Q: What does ML-DFT-HSE06 give for MnSbSe2 in P2/c?
A: The predicted electronic band gap is 0.00 eV.

Task: estimate the ML-DFT-HSE06 result for Eu5O4(SO3)2Br3 in C2/m.
Answer: predicted electronic band gap 0.72 eV